# Predictions of a model fitted to DFT for possibly hypothetical materials (not simulated directly)

[ML-HSE06 + spin-orbit coupling] junction between SiGe (Ge content 31.25%) and SiGe (Ge content 40.625%), (001) orientation, at the in-plane lattice constant of Si₀.₈₇₅Sn₀.₁₂₅ (remark: this method failed a lab check): electron barrier from the first layer into the second = 0.09 eV
[ML-r2SCAN+rVV10] PtTe–1L-GaSe interface: unrelaxed work of separation = 0.28 J/m²
[ML-DFT-r2SCAN] BaAg2SnS4 in P3121: electronic permittivity by r2SCAN = 6.04
[ML-r2SCAN+U+rVV10] Os₂NiO₆ (osmium nickel oxide) in P3̄1m: estimated band gap = 0.81 eV